Estimates, from a fitted model

Ta2P2Se9 -> ML-estimated maximum zone-centre phonon frequency: 505 cm-1
NaPOF4 (P2_1/c, monoclinic) -> ML-estimated maximum zone-centre phonon frequency: 1156 cm-1
Ba3Al2InFeS9 -> ML-estimated maximum zone-centre phonon frequency: 505 cm-1